Surrogate-model predictions

Formula & Space group & System & Method & Remark & 0/-1 ionization level above the VBM [eV] \\
\hline
monoclinic HfO2 & P21/c & Lu on Hf's site next to Sn on Hf's site & estimated HSE06 & shallow levels aren't counted & 0.58 \\